Compound	Method	Remark	Average number of nearest neighbors per cation
amorphous In77W12Hf11 oxide	ML-r2SCAN+rVV10	a learned potential made the glass	5.7
amorphous B60Mg40 oxynitride with 28% N	ML-r2SCAN+rVV10	a learned potential made the glass	3.8
a-Hf$_{0.46}$Si$_{0.3}$Ti$_{0.24}$O$_{2}$	ML-r2SCAN+rVV10	a learned potential made the glass	5.3
a-ZrO$_{2}$-Nb$_{2}$O$_{5}$-La$_{2}$O$_{3}$ (24.7 mol% Nb$_{2}$O$_{5}$ and 5.2 mol% La$_{2}$O$_{3}$, balance ZrO$_{2}$)	ML-r2SCAN+rVV10	a learned potential made the glass	6.4
amorphous ZrO$_{2}$-doped Al$_{2}$O$_{3}$ (13.1 mol% ZrO$_{2}$)	ML-r2SCAN+rVV10	a learned potential made the glass	4.7
a-Si$_{0.69}$Al$_{0.17}$Ca$_{0.14}$O$_{x}$N$_{y}$ (N/(N+O) = 0.29)	ML-r2SCAN+rVV10	a learned potential made the glass	4.3
a-Bi$_{2}$O$_{3}$-TeO$_{2}$-K$_{2}$O (36.7 mol% Bi$_{2}$O$_{3}$ and 19.5 mol% K$_{2}$O, balance TeO$_{2}$)	ML-r2SCAN+rVV10	a learned potential made the glass	4.9
a-Nb$_{2}$O$_{5}$-SrO-HfO$_{2}$-TiO$_{2}$ (30.1 mol% SrO, 17.8 mol% HfO$_{2}$ and 15.1 mol% TiO$_{2}$, balance Nb$_{2}$O$_{5}$)	ML-r2SCAN+rVV10	a learned potential made the glass	6.1
a-Ti$_{0.64}$Hf$_{0.27}$Si$_{0.09}$O$_{2}$	ML-r2SCAN+rVV10	a learned potential made the glass	5.7
amorphous Sc46Zr43Si11 oxynitride with 40% N	ML-r2SCAN+rVV10	a learned potential made the glass	5.6
a-Ta$_{2}$O$_{5}$-La$_{2}$O$_{3}$-Nb$_{2}$O$_{5}$ (33 mol% La$_{2}$O$_{3}$ and 14 mol% Nb$_{2}$O$_{5}$, balance Ta$_{2}$O$_{5}$)	ML-r2SCAN+rVV10	a learned potential made the glass	6.4
a-WO$_{3}$-SnO$_{2}$-Al$_{2}$O$_{3}$-In$_{2}$O$_{3}$ (35 mol% SnO$_{2}$, 12.5 mol% Al$_{2}$O$_{3}$ and 12.5 mol% In$_{2}$O$_{3}$, balance WO$_{3}$)	ML-r2SCAN+rVV10	a learned potential made the glass	5.3
a-BaO-TiO$_{2}$-SiO$_{2}$ (37 mol% TiO$_{2}$ and 16 mol% SiO$_{2}$, balance BaO)	ML-r2SCAN+rVV10	a learned potential made the glass	6.0
a-Si$_{0.8}$Ca$_{0.2}$O$_{x}$N$_{y}$ (N/(N+O) = 0.25)	ML-r2SCAN+rVV10	a learned potential made the glass	4.4
amorphous B67Ta27Si6 oxide	ML-r2SCAN+rVV10	a learned potential made the glass	3.9
a-SrO-SnO$_{2}$-In$_{2}$O$_{3}$ (44.7 mol% SnO$_{2}$ and 6.4 mol% In$_{2}$O$_{3}$, balance SrO)	ML-r2SCAN+rVV10	a learned potential made the glass	5.8
amorphous Si93In7 oxynitride with 48% N	ML-r2SCAN+rVV10	a learned potential made the glass	4.1
a-In$_{0.47}$Sn$_{0.32}$Ga$_{0.21}$O$_{1.66}$	ML-r2SCAN+rVV10	a learned potential made the glass	5.5
a-Al$_{0.78}$Zr$_{0.18}$B$_{0.04}$O$_{x}$N$_{y}$ (N/(N+O) = 0.4)	ML-r2SCAN+rVV10	a learned potential made the glass	4.5
amorphous Al$_{2}$O$_{3}$/K$_{2}$O-doped SiO$_{2}$ (10.3 mol% Al$_{2}$O$_{3}$ and 4.6 mol% K$_{2}$O)	ML-r2SCAN+rVV10	a learned potential made the glass	4.3
a-ZnO-TiO$_{2}$-WO$_{3}$-In$_{2}$O$_{3}$ (34.6 mol% TiO$_{2}$, 17.8 mol% WO$_{3}$ and 4.7 mol% In$_{2}$O$_{3}$, balance ZnO)	ML-r2SCAN+rVV10	a learned potential made the glass	5.0
a-HfO$_{2}$-MgO-SiO$_{2}$ (23 mol% MgO and 22 mol% SiO$_{2}$, balance HfO$_{2}$)	ML-r2SCAN+rVV10	a learned potential made the glass	5.5
amorphous Al64As36 oxide	ML-r2SCAN+rVV10	a learned potential made the glass	4.5
a-HfO$_{2}$-BaO-La$_{2}$O$_{3}$ (42 mol% BaO and 13.6 mol% La$_{2}$O$_{3}$, balance HfO$_{2}$)	ML-r2SCAN+rVV10	a learned potential made the glass	6.2
amorphous Sn88Zn7Te5 oxide	ML-r2SCAN+rVV10	a learned potential made the glass	5.7
a-In$_{2}$O$_{3}$-WO$_{3}$-Ga$_{2}$O$_{3}$ (41.3 mol% WO$_{3}$ and 11.9 mol% Ga$_{2}$O$_{3}$, balance In$_{2}$O$_{3}$)	ML-r2SCAN+rVV10	a learned potential made the glass	5.4
a-ZrO$_{2}$-BaO-TiO$_{2}$ (22 mol% BaO and 8 mol% TiO$_{2}$, balance ZrO$_{2}$)	ML-r2SCAN+rVV10	a learned potential made the glass	6.5
a-SrO-TiO$_{2}$-ZrO$_{2}$ (25 mol% TiO$_{2}$ and 21 mol% ZrO$_{2}$, balance SrO)	ML-r2SCAN+rVV10	a learned potential made the glass	6.1
a-In$_{2}$O$_{3}$-Al$_{2}$O$_{3}$-SnO$_{2}$-MgO (20 mol% Al$_{2}$O$_{3}$, 16.7 mol% SnO$_{2}$ and 16.7 mol% MgO, balance In$_{2}$O$_{3}$)	ML-r2SCAN+rVV10	a learned potential made the glass	5.3
a-ZrO$_{2}$-Al$_{2}$O$_{3}$-CaO (16.3 mol% CaO and 8.7 mol% Al$_{2}$O$_{3}$, balance ZrO$_{2}$)	ML-r2SCAN+rVV10	a learned potential made the glass	6.1
a-BaO-Lu$_{2}$O$_{3}$ (32.5 mol% Lu$_{2}$O$_{3}$, balance BaO)	ML-r2SCAN+rVV10	a learned potential made the glass	5.7
amorphous Ag87Si13 oxide	ML-r2SCAN+rVV10	a learned potential made the glass	4.9